ML estimates for materials that may not exist.

Within ML-r²SCAN, NdLu2Fe3O9 [R-3] is found to have a DOS effective mass md* of the conduction band of 10.2 mₑ. Within ML-r²SCAN, AgMg2TlS4 [Cm] is found to have a DOS effective mass md* of the conduction band of 0.198 mₑ. Rb3LiHf2Se6 [C2/m] was studied in ML-r²SCAN, where its DOS effective mass md* of the conduction band equals 1.72 mₑ. Within ML-r²SCAN, Y2ZnSe4 [Fd-3m] is found to have a DOS effective mass md* of the conduction band of 0.198 mₑ. Within ML-r²SCAN, Li2YPuS4 [P2/m] is found to have a DOS effective mass md* of the conduction band of 8.1 mₑ. Ge20H34I4O8 [P-1] was studied in ML-r²SCAN+rVV10, where its DOS effective mass md* of the conduction band equals 2.63 mₑ. Na4Ce3NpSe8 [R-3m] was studied in ML-r²SCAN, where its DOS effective mass md* of the conduction band equals 4.8 mₑ. AlLiAsH [P3m1] was studied in ML-r²SCAN, where its DOS effective mass md* of the conduction band equals 1.10 mₑ. FeCrWO6 [P312] was studied in ML-r²SCAN, where its DOS effective mass md* of the conduction band equals 5.2 mₑ. AlIn4Ga3Co8O24 [C2/c] was studied in ML-r²SCAN+U, where its DOS effective mass md* of the conduction band equals 2.17 mₑ. Within ML-r²SCAN+rVV10, Mg3ScAlSe5S [Imma] is found to have a DOS effective mass md* of the conduction band of 0.47 mₑ. CaAgTeBr [R-3m] was studied in ML-r²SCAN+rVV10, where its DOS effective mass md* of the conduction band equals 0.36 mₑ.